Estimated by a model fitted to DFT

Within ML-r²SCAN+rVV10, the cubic GaN(110)/trigonal SnS₂(0001) interface is found to have a work of separation of 0.39 J/m².